Estimates for ideal, clean interfaces

## Ti3SiC2(0001)/LaCd(100) stack
surrogate r2SCAN+rVV10 results
work of separation: 3.21 J/m²

## ZnGa2Te4(001)/FeAs2(101) stack
surrogate r2SCAN+rVV10 results
work of separation: 1.21 J/m²

## Mo3Ge(100)/InSe(0001) [P63/mmc] stack
surrogate r2SCAN+rVV10 results
remark: this method failed a lab check: work of separation
work of separation: 1.56 J/m²

## Mg2NF(001)/CaS(100) stack
surrogate r2SCAN+rVV10 results
work of separation: 1 J/m²

## HfTe2(0001)/MnIr(112) stack
surrogate r2SCAN+rVV10 results
work of separation: 1.31 J/m²

## LaNbO4(110)/MgSb2O6(001) stack
surrogate r2SCAN+rVV10 results
work of separation: 1.28 J/m²

## tetragonal BaTiO3(100)/KrF2(112) stack
surrogate r2SCAN+rVV10 results
work of separation: 1.01 J/m²

## Sc2Se3(001)/RbCaF3(110) stack
surrogate r2SCAN+rVV10 results
work of separation: 1.1 J/m²